Machine-learning estimates, not calculations

Compound	Method	Remark	W_sep [J m⁻²]
Ti3Se4(10-10) on ZrTe(10-10)	estimated r²SCAN+rVV10	-	0.9
W(110) on Si2N2O(110) (sinoite structure)	estimated r²SCAN+rVV10	this method failed its lab check	2.4
Mo3B2(201) on V3B4(001)	estimated r²SCAN+rVV10	-	4.8
YCo5(0001) on Li2CeP2(0001)	estimated r²SCAN+rVV10	this method failed a lab check: work of separation	2.2
HfSi2(010) on Ti3AlC(100)	estimated r²SCAN+rVV10	-	3.7
Pm-3n W(110) on Fm-3m Cs2PtCl6(110)	estimated r²SCAN+rVV10	this method failed a lab check: work of separation	1.6
P21/m HfSe3(001) on Fm-3m LiH(100)	estimated r²SCAN+rVV10	-	0.4
tetragonal MoO2(100) on SrS(100)	estimated r²SCAN+rVV10	this method failed a lab check: work of separation	0.6